A machine-learned model estimated all of the following values to approximate the stated functional; they are not calculations or measurements. Some random noise has been added.

Question: For the PdGe/Ge(001) heterointerface hosting an interstitial H atom (remark: an idealized interface), what is the segregation energy (dopant energy at the best interface site minus that inside the semiconductor) in ML-estimated r2SCAN? Answer: -0.69 eV.
The value we adopt for the ML-estimated HSE06 interstitial-to-cluster binding energy of a single Pt interstitial trapped by the vacancy-dopant cluster BiV in Si (Fd-3m) (remark: all defects neutral) is 3.7 eV.
The predicted binding energy (neutral pair relative to its separate neutral parts, positive if bound) for a complex of one Ni atom in place of a host Si atom and the B_Si substitutional defect at nearest-neighbour separation in SiGe, ordered as zinc blende (the real alloy is random), using ML-estimated HSE06, is -0.18 eV.
With the ML-estimated HSE06 functional, the pair dissociation energy (energy needed to split the neutral pair into isolated neutral defects) for Sr on the Zn sublattice with an extra Al atom between lattice sites as its nearest neighbour in ZnTe works out to 1.1 eV.
We report the ML-estimated HSE06 pair binding energy (energy of the isolated neutral defects minus that of the neutral pair) for the B interstitial with Mg occupying one Ga site as its nearest neighbour in zinc-blende GaSb as about 1.1 eV.
We consider a complex of the Te_O substitutional defect and substitutional Na on the Ti site at nearest-neighbour separation in anatase TiO2, for which the ML-estimated HSE06 pair binding energy (neutral charge states, negative if unbound) is about 3.6 eV.
According to ML-estimated HSE06, the pair dissociation energy (energy needed to split the neutral pair into isolated neutral defects) for Si2N2O (Cmc21) with the O monovacancy sitting right next to the Y-on-Si substitution equals about 3.3 eV.
Going by ML-estimated r2SCAN+rVV10, the relaxed film-substrate work of separation for Os(0001) deposited over an amount of Cr equivalent to 1/2 ML on CaF2(111) (fluorite structure) (remark: this method failed a lab check: a work of adhesion's change between two substrates) should be 1.1 J/m2.
The table lists the ML-estimated HSE06 pairing energy (isolated neutral defects minus neutral pair, positive if bound) for substitutional Ca on the Ge site with a vacancy left by a missing Ge atom as its nearest neighbour in SiGe (F-43m) as 3.4 eV.
